Estimates for ideal, clean interfaces

Pm-3m TiIr3(110) on P-1 Mg2V2O7(001) was studied in ML-r2SCAN+rVV10 (remark: this method failed a lab check: work of separation), where its W_sep equals 1.63 J/m².